Estimated by a model fitted to DFT

Zn on Si's site next to interstitial Li in alpha-quartz SiO2 (space group P3221) was studied in ML-predicted HSE06 (remark: shallow levels aren't counted), where its 0/-1 charge-state transition energy above the VBM equals 1.64 eV. Within surrogate HSE06, a complex of interstitial Mn and the Si-on-Sn substitution at nearest-neighbour separation in litharge-type SnO is found to have an energy released by the reaction Si_Sn(0) + Mn_i(+1) → Si_Sn–Mn_i(+1) of 0.5 eV. Within ML-predicted HSE06, the B_C substitutional defect and a single Ge atom replacing Si on neighbouring sites in 3C-SiC (remark: shallow levels aren't counted) is found to have a transition level for 0/-1 relative to the VBM of 0.77 eV. Within ML-HSE06, Zr on the Mo sublattice in the first coordination shell of the Ga-on-S substitution in 2H-MoS2 (space group P63/mmc) is found to have an equilibrium binding energy at the conduction band's bottom of -0.76 eV. Within ML-predicted HSE06, the interstitial Au atom in charge state 0 in BeO (wurtzite) is found to have a long-range migration barrier of 0.95 eV. Within surrogate HSE06, tungsten in place of one zirconium atom paired with yttrium in place of one zirconium atom in monoclinic ZrO2 is found to have a defect-pair binding energy for W_Zr(0) + Y_Zr(-1) → W_Zr–Y_Zr(-1) of 0.11 eV. One Co atom in an interstitial position as a nearest neighbour of a single Ge atom replacing Si in hafnon, HfSiO4 was studied in ML-estimated HSE06 (remark: shallow levels aren't counted), where its transition level above valence band (+3/+2) equals 0.95 eV. One Cr atom in an interstitial position as a nearest neighbour of C on the La sublattice in hexagonal La2O3 was studied in ML-predicted HSE06 (remark: shallow levels aren't counted), where its -4/-5 thermodynamic level (from VBM) equals 4.67 eV.